SeF3 [No. 150] by ML-r2SCAN+U -> CBM effective mass 2.4 m0
monoclinic MoTe2(001) contact on cubic AlSb(111)B by ML-r2SCAN+rVV10 with HSE06 band edges (remark: this method failed a lab check) -> electron injection barrier 1.4 eV
Ta4Zr3 [R-3m] by ML-r²SCAN -> formation energy per atom 0.1 eV per atom
Ag2CrV2Te6 [No. 12] by ML-r2SCAN+rVV10 -> Drude plasma frequency 1.2 eV
amorphous Ti65Co35 oxide by ML-r2SCAN+rVV10 (remark: a learned potential made the glass) -> ΔE_form -2.9 eV per atom
AlSb/Cd0.625Mg0.375Se on InP(110) by ML-HSE06 + SOC (remark: this method failed a lab check) -> conduction-band edge of the second layer above that of the first layer -0.6 eV
Fe2AlSi [No. 4], neutral missing Al atom, Al-rich regime by ML-r²SCAN -> defect formation enthalpy ΔHf 1.9 eV
Sb(01-12)/MoTe2 monolayer junction by ML-r2SCAN+rVV10 -> unrelaxed work of separation W_sep 0.4 J m⁻²